Surrogate-model predictions for known or invented materials (not calculations)

Ag2NbBr5Ti [I4mm, no. 107] | ML-r2SCAN+rVV10 | electron mass (in the ab plane) 2.5 m_e
AgBCr2O8 [I-4, no. 82] | ML-r²SCAN | electron mass (in the ab plane) 2.8 m_e
Ca3Sc2Si2TeO13 [P63mc, no. 186] | ML-r²SCAN | electron mass (in the ab plane) 0.8 m_e
BiAlMoO6 [P-3, no. 147] | ML-r2SCAN+U | electron mass (in the ab plane) 1.2 m_e
CaMnBO6 [P-31c, no. 163] | ML-r²SCAN | electron mass (in the ab plane) 4 m_e
Ca2Fe2TeH4S [P63mc] | ML-r²SCAN | electron mass (in the ab plane) 2.8 m_e
K2CaMnBr6 [P-3m1, no. 164] | ML-r2SCAN+U+rVV10 | electron mass (in the ab plane) 6 m_e
Tl2BiPu3O12 [R-3m, no. 166] | ML-r²SCAN | electron mass (in the ab plane) 3 m_e